Estimates, from a fitted model

For each compound: ML-estimated band gap [electron-volts]; ML-estimated ε_∞; ML-estimated average atomic volume [Å³]
Ba2CuTe3 | 1.10 7.8 34
NaPb2Br5 | 3.44 4.72 30
monoclinic K3Nb2SbS11 (Cc) | 2.01 5.2 25
Yb3Sc3In2O12 | 3.92 3.92 12.5
Na2SrSiSe4 | 3.34 4.69 26
K4Al2Hg7S12 | 2.34 5.1 26
BaLi4B2O6 | 6.37 2.72 10.7
La1.92B0.08W2O9 | 3.96 4.52 13.5